Neural-network predictions for possibly hypothetical materials (not calculations)

orthorhombic K2Ba2InB3N6(131) surface (Fmmm); ML-r2SCAN; ionization energy 2.87 eV